ML-PBEsol gives LiAgSb (P63/mmc) a B$_0$ of 54 GPa.
ML-r2SCAN gives Zr$_6$MoIn$_5$ (Cmmm, #65) a B$_0$ of 107 GPa.
ML-r²SCAN+rVV10 gives IrPCl$_7$ (P1, #1) a B$_0$ of 11.7 GPa.
ML-r2SCAN predicts that YNbZn$_6$ (P4/mmm, #123) has a B$_0$ of 98 GPa.
ML-r2SCAN predicts that N2Mn3Ge (Cmmm) has a B$_0$ of 113 GPa.
ML-r²SCAN+U gives K4CaCo6AsPd2O18 (P-1) a B$_0$ of 71 GPa.
ML-r2SCAN predicts that Ba2SrY4Zn2Ag (P4/mmm) has a B$_0$ of 29.5 GPa.
ML-r2SCAN gives Zr$_4$InAsN$_2$ (P$\bar{6}$m2, #187) a B$_0$ of 156 GPa.
ML-r2SCAN predicts that GeIr$_5$PtSnPd (Imm2, #44) has a B$_0$ of 265 GPa.
ML-LDA gives Zn2InGa9 (P6/mmm) a B$_0$ of 64 GPa.
ML-r2SCAN gives La5Cu3 (P4/mmm) a B$_0$ of 41.1 GPa.
ML-r2SCAN predicts that PdTaO₃ (R3) has a B$_0$ of 176 GPa.